Estimates for ideal, clean interfaces

| crystal | method | remark | result |
|---|---|---|---|
| hexagonal LaGa₂(0001)/silica(101) (I-42d) interface | ML-predicted r²SCAN+rVV10 | this method failed a lab check: work of separation | work per unit area to separate the interface into two free surfaces 2.9 J/m^2 |
| I4/mcm W2B(101) on Pnma Ir2Si(010) | ML-predicted r²SCAN+rVV10 | - | work per unit area to separate the interface into two free surfaces 4.9 J/m^2 |
| lead(111)/hafnium nitride (110) stack | ML-predicted r²SCAN+rVV10 | this method has passed no lab check, and failed one on pairs that react | reversible work per unit area to separate the interface into two free surfaces 2 J/m^2 |
| P21/c Ba2Bi2O5(100) on R-3m RbSmO2(10-14) | ML-predicted r²SCAN+rVV10 | - | work per unit area to separate the interface into two free surfaces 0.6 J/m^2 |
| hexagonal strontium(0001)/cubic cobalt monosilicide (110) interface | ML-predicted r²SCAN+rVV10 | - | work per unit area to separate the interface into two free surfaces 2.1 J/m^2 |
| cubic iridium(110)/rhombohedral strontium nitride iodide (0001) interface | ML-predicted r²SCAN+rVV10 | this method failed a lab check: work of separation | work per unit area to separate the interface into two free surfaces 0.8 J/m^2 |
| monoclinic Ni₃Sn₄(20-1)/rhombohedral aluminum carbide (0001) interface | ML-predicted r²SCAN+rVV10 | this method failed a lab check: work of separation | work per unit area to separate the interface into two free surfaces 1.3 J/m^2 |
| cubic NbRuSb(100)/cubic YNiBi(100) interface | ML-predicted r²SCAN+rVV10 | - | work per unit area to separate the interface into two free surfaces 3.3 J/m^2 |
| Pmmn Cu3Sn(100) on Pm-3m MgAu(100) | ML-predicted r²SCAN+rVV10 | - | work per unit area to separate the interface into two free surfaces 2 J/m^2 |
| P-31m Ta2N(0001) on Fm-3m PbTe(111) | ML-predicted r²SCAN+rVV10 | this method failed a lab check: work of separation | work per unit area to separate the interface into two free surfaces 2.4 J/m^2 |
| Pm-3m TmTl(111) on R-3m SnSb2Te4(0001) | ML-predicted r²SCAN+rVV10 | this method failed a lab check: work of separation | work per unit area to separate the interface into two free surfaces 1.9 J/m^2 |
| tetragonal krypton difluoride (101)/monoclinic gallium oxide (100) interface | ML-predicted r²SCAN+rVV10 | - | work per unit area to separate the interface into two free surfaces 0.2 J/m^2 |